Calculated results with some random noise added

| crystal | space group | system | functional | remark | result |
|---|---|---|---|---|---|
| InGaZnO4 | P2/m | 1NN complex of Si substituting for Ga with a single H interstitial, an ordered alloy | approximate HSE06 | - | binding energy when E_F lies at mid-gap 0.25 eV |
| zinc-blende GaAs | - | Ga_As-Si_As complex | approximate HSE06 | - | binding energy (positive if they attract) (Ga_As(0) + Si_As(-1) → Ga_As–Si_As(-1)) 0.29 eV |
| monoclinic HfO2 | P21/c | complex of a calcium atom occupying a hafnium site and an oxygen vacancy | approximate HSE06 | the host may rearrange around Ca_Hf(0) | neutral-state association energy 7.14 eV |
| HfZrO4 | Pc | F migration by the interstitial mechanism, ordered ferroelectric, charge -1 | approximate r2SCAN | - | long-range migration barrier (along [0 0 1]) 1.05 eV |
| wurtzite GaN | - | single C atom replacing N next to B occupying one Ga site | approximate HSE06 | - | binding energy of the -1 complex 0.12 eV |
| Ta | - | C on interstitial sites, bcc | approximate r2SCAN | - | migration barrier (in all three dimensions) 1.85 eV |
| θ-Al2O3 | - | nearest-neighbour configuration of a single Al vacancy and one N atom in place of a host O atom | approximate HSE06 | N_O–v_Al can rearrange into a lower defect; the host may rearrange around v_Al(+1) | binding energy (attraction positive) for N_O(+2) + v_Al(+1) → N_O–v_Al(+3) 6.05 eV |
| fcc Al | - | vacancy-mediated vanadium diffusion on the aluminum sublattice | approximate DFT (r2SCAN) | - | three-dimensional migration energy 1.64 eV |
| rutile SnO2 | P42/mnm | 1NN complex of the Al_Sn substitutional defect with Al at a site normally held by Sn | approximate HSE06 | - | transition level above valence band (0/-1) 0.38 eV |
| MgO | Fm-3m | vacancy on the Mg sublattice directly beside the V_Mg defect | approximate HSE06 | - | binding energy (positive if they attract) (v_Mg(-1) + v_Mg(-1) → v_Mg–v_Mg(-2)) 0.69 eV |
| wurtzite AlN | - | nearest-neighbor pair of a Ga atom occupying an Al site and Ca substituting for Al | approximate HSE06 | - | stabilization energy of the pair in Ca_Al(+1) + Ga_Al(0) → Ca_Al–Ga_Al(+1) 0.08 eV |
| β-Ga2O3 | - | Be_Ga-H_i complex | approximate HSE06 | - | binding energy of the complex formed via Be_Ga(0) + H_i(+1) → Be_Ga–H_i(+1) 0.37 eV |
| bixbyite Sc2O3 | - | nearest-neighbour pair of the H_i defect and a vacancy on the Sc sublattice | approximate HSE06 | - | energy gain upon v_Sc(-1) + H_i(+1) → v_Sc–H_i(0) 1.75 eV |
| wurtzite BeO | - | F substituting for O | approximate HSE06 | some electrons of F_O(-3) may be the host's own | -1/-3 level below the conduction band minimum 1.04 eV |
| BN | F-43m | nearest-neighbour pair of a single O atom replacing N and a single B vacancy | approximate HSE06 | v_B(-3) may not be converged | Fermi-level-dependent binding energy at the conduction band's bottom 3.37 eV |
| GeO2 | P42/mnm | interstitial N atom, q = -1, rutile | approximate r2SCAN | - | migration enthalpy (in all three dimensions) 2.24 eV |